ML estimates for real and hypothetical materials (not first-principles results):

ML-r2SCAN meta-GGA run on Hf₀.₄₃Ta₀.₃₉B₀.₁₈Ox glass (remark: a learned potential made the glass) finished: static relative permittivity = 15.6
ML-r2SCAN meta-GGA run on amorphous Si54Sr22Nb18Al6 oxide (remark: a learned potential made the glass) finished: static relative permittivity = 8.3
ML-r2SCAN meta-GGA run on Al₀.₄₁La₀.₃₉Hf₀.₂Ox glass (remark: a learned potential made the glass) finished: static relative permittivity = 17.4
ML-r2SCAN meta-GGA run on Nb–Ge–Se glass (12 at.% Nb, 40 at.% Ge and 48 at.% Se) (remark: a learned potential made the glass) finished: static relative permittivity = 19.4
ML-r2SCAN meta-GGA run on Hf₀.₄₈Ta₀.₄₇Si₀.₀₅Ox glass (remark: a learned potential made the glass) finished: static relative permittivity = 17.3
ML-r2SCAN meta-GGA run on amorphous Al33Se67 (remark: a learned potential made the glass) finished: static relative permittivity = 9.0
ML-r2SCAN meta-GGA run on Sn₀.₄₄Zn₀.₃Mg₀.₂₆Ox glass (remark: a learned potential made the glass) finished: static relative permittivity = 13.6
ML-r2SCAN meta-GGA run on amorphous Zr48Al44Hf8 oxide (remark: a learned potential made the glass) finished: static relative permittivity = 16.9
ML-r2SCAN meta-GGA run on amorphous Mg76La9P8Fe7 oxide (remark: a learned potential made the glass) finished: static relative permittivity = 11.8
ML-r2SCAN meta-GGA run on Ti₀.₆₉Lu₀.₃₁Ox glass (remark: a learned potential made the glass) finished: static relative permittivity = 24.3
ML-r2SCAN meta-GGA run on W–Se glass (7 at.% W and 93 at.% Se) (remark: a learned potential made the glass) finished: static relative permittivity = 8.9
ML-r2SCAN meta-GGA run on amorphous As54Sb19Se27 (remark: a learned potential made the glass) finished: static relative permittivity = 20.7
ML-r2SCAN meta-GGA run on GaGeOx glass (Ga:Ge = 91:9) (remark: a learned potential made the glass) finished: static relative permittivity = 11.0
ML-r2SCAN meta-GGA run on SiBNH glass (atomic ratio Si:B:N:H = 13:52:5:30, 2.358 g/cc) (remark: a learned potential made the glass) finished: static relative permittivity = 13.5
ML-r2SCAN meta-GGA run on Sc₀.₆₈Hf₀.₁₆Zn₀.₁₆Ox glass (remark: a learned potential made the glass) finished: static relative permittivity = 19.8
ML-r2SCAN meta-GGA run on amorphous Sr48Ni30Ge22 oxide (remark: a learned potential made the glass) finished: static relative permittivity = 11.9
ML-r2SCAN meta-GGA run on Hf-Si-Al-O-N glass (cation ratio Hf:Si:Al = 73:21:6, N/(N+O) = 0.44) (remark: a learned potential made the glass) finished: static relative permittivity = 19.1
ML-r2SCAN meta-GGA run on amorphous Mo67Si33 oxide (remark: a learned potential made the glass) finished: static relative permittivity = 8.7
ML-r2SCAN meta-GGA run on indium zinc tin oxide glass (In₀.₅₉Zn₀.₃₁Sn₀.₁O₁.₃₉₅) (remark: a learned potential made the glass) finished: static relative permittivity = 15.4
ML-r2SCAN meta-GGA run on non-crystalline Hf–W–Si (91 at.% Hf, 4 at.% W and 5 at.% Si, 3.424 g/cc) (remark: a learned potential made the glass) finished: static relative permittivity = 16.5
ML-r2SCAN meta-GGA run on B₀.₆₈Ge₀.₃₂Ox glass (remark: a learned potential made the glass) finished: static relative permittivity = 4.18
ML-r2SCAN meta-GGA run on SiGeOx glass (Si:Ge = 51:49) (remark: a learned potential made the glass) finished: static relative permittivity = 4.56
ML-r2SCAN meta-GGA run on amorphous Mg37Hf31La27Ti5 oxide (remark: a learned potential made the glass) finished: static relative permittivity = 19.0
ML-r2SCAN meta-GGA run on TaZrOx glass (Ta:Zr = 85:15) (remark: a learned potential made the glass) finished: static relative permittivity = 19.6
ML-r2SCAN meta-GGA run on amorphous Si74Zr14Mg12 oxynitride with 35% N (remark: a learned potential made the glass) finished: static relative permittivity = 8.3
ML-r2SCAN meta-GGA run on Zn₀.₆₃In₀.₁₄Zr₀.₁₄Nb₀.₀₉Ox glass (remark: a learned potential made the glass) finished: static relative permittivity = 17.2
ML-r2SCAN meta-GGA run on amorphous Se52Ti39Zr9 oxide (remark: a learned potential made the glass) finished: static relative permittivity = 15.9
ML-r2SCAN meta-GGA run on amorphous Si58Li22P20 oxide (remark: a learned potential made the glass) finished: static relative permittivity = 4.71
ML-r2SCAN meta-GGA run on Al-La-Ba-O-N glass (cation ratio Al:La:Ba = 51:37:12, N/(N+O) = 0.11) (remark: a learned potential made the glass) finished: static relative permittivity = 16.0
ML-r2SCAN meta-GGA run on amorphous Zr65Ta15Al14Lu6 oxide (remark: a learned potential made the glass) finished: static relative permittivity = 20.6
ML-r2SCAN meta-GGA run on LaNbOx glass (La:Nb = 94:6) (remark: a learned potential made the glass) finished: static relative permittivity = 26.8
ML-r2SCAN meta-GGA run on Hf₀.₄₇Li₀.₃₇Ba₀.₁Si₀.₀₆Ox glass (remark: a learned potential made the glass) finished: static relative permittivity = 14.3